Estimated by a model fitted to DFT

Task: estimate the estimated r2SCAN+rVV10 result for P-3m1 PtSe2(0001) on Pm-3m Ti3AlN(111).
Answer: work of interfacial separation 2.1 J/m²

Task: estimate the estimated r2SCAN+rVV10 result for TiAl(101) on RhSi(110) (FeSi structure) (remark: this method has passed no lab check, and failed one on pairs that react).
Answer: work of separation (WoS) 3.3 J/m²

Q: What does estimated r2SCAN+rVV10 give for Fm-3m Ir (100) deposited on I4/mmm BaO2 (110) (remark: this method failed a lab check: work of separation)?
A: The work of interfacial separation is 1.2 J/m².

Task: estimate the estimated r2SCAN+rVV10 result for I-4 Cu2ZnSnS4 (001) deposited on Fd-3m MgSc2S4 (100).
Answer: work of interfacial separation 1.3 J/m²